Estimates from a network trained on simulations for real and hypothetical materials (not simulated directly)

We ran ML-r²SCAN on Hf$_{6}$Nb$_{4}$IrRh in No. 164 and found that its E$_{f}$ is -0.3 eV per atom.
We ran ML-r²SCAN on AlHfF7 in P21/c and found that its E$_{f}$ is -3.9 eV per atom.
When Mg$_{2}$WMoN$_{4}$ in No. 6 is calculated with ML-r²SCAN, the E$_{f}$ is -0.9 eV per atom.
When ZnRh$_{8}$S$_{7}$I$_{4}$Br$_{4}$ in No. 1 is calculated with ML-PBE0, the E$_{f}$ is -0.6 eV per atom.
When CuMg$_{4}$O$_{5}$ in No. 15 is calculated with ML-r2SCAN+U, the E$_{f}$ is -2.6 eV per atom.
When Mg$_{3}$B$_{3}$N$_{5}$ in No. 1 is calculated with ML-HSE, the E$_{f}$ is -1.0 eV per atom.
When Sr2CaMoF9 in P1 is calculated with ML-r2SCAN+U, the E$_{f}$ is -3.8 eV per atom.
We ran ML-r2SCAN+rVV10 on Ca$_{2}$GeBr$_{6}$ in No. 162 and found that its E$_{f}$ is -1.7 eV per atom.